Surrogate-model predictions

Al₃Sc(111) on a wolframite-structured MgWO₄(010) substrate was studied in ML-estimated r2SCAN+rVV10 (remark: this method failed a lab check: a work of adhesion's change between two substrates), where its interfacial cleavage energy equals 0.73 J m-2. R-3c LaAlO3(10-14) on P2/c InNbO4(110) was studied in ML-estimated r2SCAN+rVV10, where its work of separation (WoS) equals 2.1 J m-2. delafossite PtCoO₂(011̄2)/hexagonal SrAg₅(101̄0) was studied in ML-estimated r2SCAN+rVV10, where its work of separation (WoS) equals 2.08 J m-2. Within ML-estimated r2SCAN+rVV10, bcc Mo(111)/monoclinic As₂S₃(010) (remark: this method failed a lab check: work of separation) is found to have a work of separation (WoS) of 2.74 J m-2. Within ML-estimated r2SCAN+rVV10, hexagonal Co(0001)/orthorhombic BiF₃(010) (remark: this method failed a lab check: work of separation) is found to have a work of separation (WoS) of 0.75 J m-2. Within ML-estimated r2SCAN+rVV10, Ni(001) on a lithiophosphate-structured Li₃PO₄(110) substrate (remark: this method failed a lab check: a work of adhesion's change between two substrates) is found to have an interfacial cleavage energy of 0.72 J m-2. Within ML-estimated r2SCAN+rVV10, Pm-3m HoRh(110) on F-43m YPtSb(110) (remark: this method failed a lab check: work of separation) is found to have a work of separation (WoS) of 2.63 J m-2. cubic Ba₃SnO(111)/trigonal ZrTe₂(0001) was studied in ML-estimated r2SCAN+rVV10, where its work of separation (WoS) equals 1.29 J m-2. Within ML-estimated r2SCAN+rVV10, orthorhombic CaZrO₃(001)/GaSe(0001) (P6₃/mmc) is found to have a work of separation (WoS) of 0.33 J m-2. rhombohedral Pt₂Te₃(0001)/cuprite Cu₂O(111) was studied in ML-estimated r2SCAN+rVV10 (remark: this method failed a lab check: work of separation), where its work of separation (WoS) equals 0.81 J m-2. Ni(001) on CaSnO3(001) (orthorhombic perovskite structure) was studied in ML-estimated r2SCAN+rVV10 (remark: this method failed a lab check: a work of adhesion's change between two substrates), where its interfacial cleavage energy equals 2.19 J m-2. Within ML-estimated r2SCAN+rVV10, tetragonal MoSi₂(101)/hexagonal CrSi₂(101̄0) (remark: this method failed a lab check: work of separation) is found to have a work of separation (WoS) of 3.52 J m-2.